Q: What does ML-r²SCAN+rVV10 give for monoclinic CdLi4P2 (space group Cc, monoclinic)?
A: The hole effective mass mp* is 0.6 m₀.

Task: estimate the ML model of a calculation of effective masses (r²SCAN on HSE06+D3's structure, without spin-orbit coupling) result for orthorhombic CdCr2SiS4 (space group Pmn21, orthorhombic).
Answer: mean hole effective mass mh* 2.0 m₀

Task: estimate the ML-DFT (r2SCAN) result for monoclinic ScPdCaO4 (space group C2/c, monoclinic).
Answer: hole effective mass mp* 5 m₀

Q: What does ML-DFT (r2SCAN) give for Ca3Si2O7 (space group Cmcm)?
A: The hole effective mass mp* is 2.9 m₀.

Q: What does ML-r²SCAN+U give for InSr2CoO5 (space group Cmc21)?
A: The hole effective mass mp* is 6 m₀.

Task: estimate the ML-HSE06 with spin-orbit coupling where it matters, averaged at 300 K, over all directions result for orthorhombic Mg3Ca10BaO14 (space group Fdd2, orthorhombic).
Answer: average hole effective mass (HSE06) 2.1 m₀

Q: What does ML-DFT (r2SCAN) give for Y3Ag3Sb4 (space group I-43d)?
A: The hole effective mass mp* is 0.9 m₀.

Task: estimate the ML-r²SCAN, averaged at 300 K, over all directions result for tetragonal CrIn31O32 (space group I4mm, tetragonal).
Answer: mean hole effective mass mh* 9 m₀

Q: What does ML-r²SCAN+rVV10 give for orthorhombic NaKSe3 (space group Cmc21, orthorhombic)?
A: The hole effective mass mp* is 2.0 m₀.

Task: estimate the ML-r²SCAN+U result for rhombohedral WUMg2O6 (space group R3, rhombohedral).
Answer: hole effective mass mp* 7 m₀

Q: What does an ML model of a calculation of effective masses (r²SCAN on HSE06's structure, without spin-orbit coupling) give for monoclinic Ga2BaSb2O7 (space group C2, monoclinic)?
A: The mean hole effective mass mh* is 2.9 m₀.

Task: estimate the ML-DFT (r2SCAN) result for monoclinic Mg2Rb2TeO6 (space group C2/m, monoclinic).
Answer: hole effective mass mp* 5 m₀

Task: estimate the ML-r²SCAN+rVV10 result for Cs2YHgGeTe7 (space group P1).
Answer: hole effective mass mp* 1.3 m₀

Task: estimate the ML-r²SCAN+rVV10 result for rhombohedral TaCu3Te3Se (space group R3m, rhombohedral).
Answer: hole effective mass mp* 0.5 m₀

Q: What does ML-r²SCAN+rVV10 give for orthorhombic MgAgHC6SO4 (space group Pbcm, orthorhombic)?
A: The hole effective mass mp* is 2.6 m₀.

Q: What does ML-DFT (r2SCAN) give for rhombohedral Rh6RbKO10 (space group R-3m, rhombohedral)?
A: The hole effective mass mp* is 6 m₀.

Task: estimate the ML-DFT (r2SCAN) result for tetragonal CdZnGe2P4 (space group I-4, tetragonal).
Answer: hole effective mass mp* 0.4 m₀

Task: estimate the ML-DFT (r2SCAN) result for orthorhombic strontium pyroniobate (Sr2Nb2O7) (space group Cmcm, orthorhombic).
Answer: hole effective mass mp* 3.0 m₀

Task: estimate the ML-DFT (r2SCAN) result for orthorhombic TiCeRbN3 (space group Cmcm, orthorhombic).
Answer: hole effective mass mp* 1.2 m₀

Task: estimate the ML-r²SCAN+U result for triclinic Mn2P2W2O13 (space group P-1, triclinic).
Answer: hole effective mass mp* 12 m₀

Q: What does ML-DFT (r2SCAN) give for monoclinic AuFr2O2F4 (space group C2/m, monoclinic)?
A: The hole effective mass mp* is 15 m₀.

Q: What does ML-DFT (r2SCAN) give for monoclinic tribarium dinitride (Ba3N2) (space group C2/m, monoclinic)?
A: The hole effective mass mp* is 1.2 m₀.

Task: estimate the ML-r²SCAN+rVV10 result for cubic ScNaFr2At6 (space group Fm-3m, cubic).
Answer: hole effective mass mp* 0.9 m₀

Q: What does ML-DFT (r2SCAN) give for monoclinic Ca3SrH2I2O12 (space group P21/c, monoclinic)?
A: The hole effective mass mp* is 11 m₀.